1. orthorhombic Si₂WO₄(PO₄)₂ (Pbcn): ML-r²SCAN (remark: without LO-TO splitting) top optical phonon 1315 cm⁻¹
2. monoclinic BaCa₃Cr₄FeO₁₆ (C2): ML-r²SCAN+U mean electron mass 9.8 electron masses
3. orthorhombic Rb₂OsO₅ (Pnma): ML-r²SCAN hole mass 18.7 m_e
4. single-layer Bi₂Se₃ in contact with Cu (110): ML-r²SCAN+rVV10 unrelaxed work of separation 1.64 J/m²
5. Sc(0001) on ZrO2(110) (polar orthorhombic hafnia structure): ML-r²SCAN+rVV10 with HSE06 band edges electron barrier 0.94 eV
6. trigonal Ca₅Nd₄Y₆Se₈S₁₂ (P3m1): ML-r²SCAN static permittivity 14.1
7. hexagonal MgRu₂Ir₃ (P6̄m2): ML-r²SCAN bulk modulus 278 GPa
8. monoclinic CsMoPd₂O₂F₆ (C2): ML-r²SCAN+rVV10 bulk modulus 36.0 GPa